Estimated by a model fitted to DFT

ML-estimated r2SCAN meta-GGA run on zinc blende AlAs (space group F-43m), Cu diffusing interstitially, neutral charge state finished: migration barrier = 0.37 eV
ML-predicted HSE06 hybrid DFT run on β-Ga2O3 (space group C2/m), Si_Ga–Na_Ga center (remark: shallow levels aren't counted) finished: transition level below conduction band (+1/0) = 3.31 eV
ML-r2SCAN meta-GGA run on zinc blende ZnSe (space group F-43m), Sb diffusing interstitially, 1+ charge state finished: migration barrier = 0.64 eV
estimated HSE06 hybrid DFT run on wurtzite GaN (space group P63mc), Zr on Ga's site next to interstitial F finished: binding energy (positive if they attract) (Zr_Ga(+1) + F_i(0) → Zr_Ga–F_i(+1)) = 0.6 eV
ML-estimated HSE06 hybrid DFT run on tetragonal GeO2, C_O–As_Ge center finished: binding energy (positive if they attract) (As_Ge(+1) + C_O(-1) → As_Ge–C_O(0)) = 1.27 eV
ML-HSE06 hybrid DFT run on cubic Sc2O3 (space group Ia-3), Y_Sc–Br_O center finished: binding energy (positive if they attract) (Br_O(-1) + Y_Sc(0) → Br_O–Y_Sc(-1)) = 0.36 eV
surrogate HSE06 hybrid DFT run on fluorite CaF2, Zn_Ca–Y_Ca center finished: binding energy (positive if they attract) (Y_Ca(+1) + Zn_Ca(-2) → Y_Ca–Zn_Ca(-1)) = 1.25 eV
surrogate HSE06 hybrid DFT run on zinc blende ZnS (space group F-43m), Mn_Zn–Ag_Zn center finished: binding energy (positive if they attract) (Fermi level at the conduction band's bottom) = -0.39 eV